Crystal, Symmetry, System, Theory, Remark, Result
two-layer Ta₂NiTe₆, -, -, ML-r2SCAN+rVV10, this method failed a lab check, work of adhesion (Wad) 0.350 J/m^2
AgAlS2, I-42d, B on Al's site, ML-r2SCAN with HSE06 band edges, further charges may be stable, acceptor level (0/-1) above Ev 2.95 eV